Crystal & Functional & Valence offset (film less substrate) [eV] \\
\hline
MgS (100) (Fm3̄m) deposited on GaN (110) (F4̄3m) & ML-r2SCAN+rVV10 with HSE06 band edges & 0.0 \\
SrV₂O₆ (100) (Pnma) deposited on ZrO₂ (100) (Pca2₁) & ML-r2SCAN+rVV10 with HSE06 band edges & -2.1 \\
KLaTe₂ (101̄4) (R3̄m) deposited on HfO₂ (111) (Fm3̄m) & ML-r2SCAN+rVV10 with HSE06 band edges & 3.0 \\
NaMgAs (001) (P4/nmm) deposited on SiC (110) (F4̄3m) & ML-r2SCAN+rVV10 with HSE06 band edges & 1.0 \\
Y₂Ge₂O₇ (001) (P4₃2₁2) deposited on La₂Hf₂O₇ (110) (Fd3̄m) & ML-r2SCAN+rVV10 with HSE06 band edges & -0.7 \\
Si₂CN₄ (100) (Aea2) deposited on TiCoSb (110) (F4̄3m) & ML-r2SCAN+rVV10 with HSE06 band edges & -1.9 \\
BAsO₄ (100) (I4̄) deposited on SiS₂ (110) (Ibam), fit 2 & ML-r2SCAN+rVV10 with HSE06 band edges & -4.6 \\
LiAlSi (110) (F4̄3m) deposited on Cu₂ZnSnS₄ (100) (I4̄) & ML-r2SCAN+rVV10 with HSE06 band edges & 0.9 \\
LiBr (100) (Fm3̄m) deposited on WO₃ (001) (P4/nmm) & ML-r2SCAN+rVV10 with HSE06 band edges & 1.5 \\
P4/mmm Ca3BN3(110) on P-3m1 SrMg2Bi2(0001) & ML-r2SCAN+rVV10 with HSE06 band edges & -1.0 \\
Ba₄Sb₂O (001) (I4/mmm) deposited on WSe₂ (0001) (P6₃/mmc), fit 2 & ML-r2SCAN+rVV10 with HSE06 band edges & 1.0 \\
B₆P (011̄2) (R3̄m) deposited on SrCuAs (112̄0) (P6₃/mmc) & ML-r2SCAN+rVV10 with HSE06 band edges & -1.8 \\